tetragonal ZnGa2Se4(100) covered by rhombohedral KLuS2(0001) | ML-r2SCAN+rVV10 | shortest distance across 3.3 Å
cubic C(110) covered by orthorhombic Bi2S3(100), fit 3 | ML-r2SCAN+rVV10 | shortest distance across 1.8 Å
P21/m ZrS3(001) on Cmcm ScGe(010) | ML-r2SCAN+rVV10 | shortest distance across 2.5 Å
Ruddlesden-Popper Ba2ZrS4(001) covered by cubic TiW(100) [bcc (100)] | ML-r2SCAN+rVV10 | shortest distance across 2.4 Å
cubic CuI(110) covered by rhombohedral Al2O3(01-12) | ML-r2SCAN+rVV10 | shortest distance across 2.0 Å
orthorhombic CoB(210) covered by cubic YbHg(110) | ML-r2SCAN+rVV10 | shortest distance across 2.4 Å
monoclinic HfSe3(001) covered by body-centered tetragonal In(101) | ML-r2SCAN+rVV10 | shortest distance across 3.0 Å
Fm-3m BaF2(110) on F-43m ZnS(111)B, fit 3 | ML-r2SCAN+rVV10 | shortest distance across 1.9 Å
R-3m SmSI(0001) on Ia-3 Lu2O3(110) | ML-r2SCAN+rVV10 | shortest distance across 3.2 Å
monoclinic In2Ge2O7(110) covered by monoclinic TaAs2(10-1) | ML-r2SCAN+rVV10 | shortest distance across 1.9 Å
P63/m LaBr3(10-10) on P-4m2 HgCdTe2(001) [zincblende (100)] | ML-r2SCAN+rVV10 | shortest distance across 3.3 Å
tetragonal CaHI(001) covered by Ruddlesden-Popper Ba2ZrS4(001), fit 2 | ML-r2SCAN+rVV10 | shortest distance across 3.6 Å
Ccce AuSn4(010) on I4/mcm Ba3SiO5(001) | ML-r2SCAN+rVV10 | shortest distance across 2.0 Å
TiO2(001) (P42/nmc) covered by cubic GeTe(110), fit 2 | ML-r2SCAN+rVV10 | shortest distance across 2.1 Å
orthorhombic Ag3PS4(010) covered by hexagonal WN(0001) | ML-r2SCAN+rVV10 | shortest distance across 2.4 Å
orthorhombic Cr3C2(001) covered by hexagonal Co(10-11) | ML-r2SCAN+rVV10 | shortest distance across 2.1 Å